These calculated values have been blurred a little, so none is exact

formula; case; functional; remark; binding energy of the pair in charge state -4 [eV]
baddeleyite-type HfO2; nearest-neighbour configuration of interstitial O and the W-on-Hf substitution; approximate HSE06; the host may rearrange around W_Hf–O_i(-4); -0.15